compound; space group; case; method; remark; result
ScB₁₂/O-terminated diamond(111) interface; -; -; ML-r²SCAN; -; energy per unit interface area -5.78 J/m2
CdGa4As4S; R3m; Ga and Cd on each other's sites, charge: 0; ML-r²SCAN; -; energy required to interchange two atoms on nearby lattice sites 0.37 eV
Y₂Ge₄O₁₁; C2/c; -; ML-HSE; -; estimated E_gap 5.46 eV
CrInBi₂S₃O₃; P1; -; ML-HSE; -; estimated E_gap 1.82 eV
BaCuSbOSe₂; P2₁/m; migration of the Cu vacancy, ion charge: 1, path: the easiest; ML-r2SCAN on a learned potential's paths; -; diffusion barrier 0.36 eV
Th3P4-type La₃S₄; -; -; ML-r2SCAN, quasi-harmonic to first order; -; r²SCAN orientation-averaged coefficient of linear thermal expansion at 300 K 17.0 ppm/K
Bi₂Co₃Ga; P-3m1; (10-14) facet; ML-r²SCAN; -; N adsorption energy (r2SCAN) 0.19 eV
a-Ti₀.₄₂Hf₀.₃₆La₀.₂₂Ox; -; -; ML-r2SCAN+rVV10; a learned potential made the glass; elastic modulus 117 GPa
Sc5Ir2Ga5; Immm; -; ML-r²SCAN; -; bulk modulus K 110 GPa
Ca₂La₂Co₁₂Ni₂₁; P6₃/mmc; -; ML-GGA-PBEsol; -; estimated E_gap 0.00 eV
Rb₄Li₂TeOs₂Cl₁₀O₅; Cm; -; ML-r2SCAN+rVV10; -; E_form -1.58 eV/atom
CaBiMnO₅; P2₁/c; (010) facet; ML-GGA-PBEsol; -; E_vac − E_VBM 5.76 eV
ZnFe₅Sb₁₂As₂; P-31m; -; ML-r²SCAN; without LO-TO splitting; top zone-centre optical mode 260 cm⁻¹
ZrVSi on CdZnTe2(110); -; -; ML-r²SCAN; -; energy per unit interface area 0.58 J/m2
amorphous Ge16Ga22Se53S9; -; -; an ML model of a learned potential; -; mass density 4.30 g cm⁻³
a-Si–As–Te–Se–S (14 at.% Si, 27 at.% As, 32 at.% Te, 7 at.% Se and 20 at.% S); -; -; ML-HSE; a learned potential made the glass; estimated band gap excluding tail states 1.89 eV
MnCoSi on 6H-SiC(0001); -; -; ML-r2SCAN with HSE06 band edges; this method failed a lab check; n-type SBH 0.98 eV
IrSi on N-terminated diamond(111); -; -; ML-r²SCAN; -; energy per unit interface area 4.96 J/m2
Tb₁₂Hf₃Si₄Se₁₆; P-4; -; ML-r²SCAN; -; bulk modulus K 75 GPa
Ca2Al2Ge2O9; Pbcn; Li on Ca's site; ML-HSE; further charges may be stable; ε(0/−1) − Ev 1.07 eV
Ta2C on AlAs(001); -; -; ML-r²SCAN; -; energy per unit interface area 1.48 J/m2
AlY₃N₄; Cm; N(Y) center; ML-r2SCAN with HSE06 band edges; further charges may be stable; ε(+1/0) − Ev 1.13 eV
elemental tin; I4₁/amd; Ir at infinite dilution; ML-r²SCAN; -; solution energy relative to the elemental solute 0.24 eV
PdSn₄/AlGaN₂(10-10) interface; -; -; ML-r²SCAN; -; energy per unit interface area 1.55 J/m2